# Output of a DFT surrogate for known or invented materials (not first-principles results)

## tetragonal NaAl3As2Te2 (space group P-4m2)
ML-r²SCAN and r²SCAN+rVV10 results
maximum polar LO phonon wavenumber: 391 cm^-1